Formula, Space group, Method, Result
K2MoO4, Pm, ML-DFT-HSE06, high-frequency relative permittivity 2.50
K2ZnF4, Cmc21, ML-DFT-HSE06, high-frequency relative permittivity 2.02
InV3O8, P1, ML-r²SCAN+U and HSE06, high-frequency relative permittivity 5.01
Y2Ag3BiS6, C2/m, ML-DFT-r2SCAN, high-frequency relative permittivity 8.9
LiV3O3F7, P1, ML-DFT-HSE06, high-frequency relative permittivity 3.06
La4Sb3VO16, P-4, ML-DFT-r2SCAN, ε∞ (r2SCAN) 4.17
LiAlH4, Cmmm, ML-DFT-r2SCAN, ε∞ (r2SCAN) 3.67
KAl11O16F2, R-3m, ML-DFT-HSE06, high-frequency relative permittivity 2.58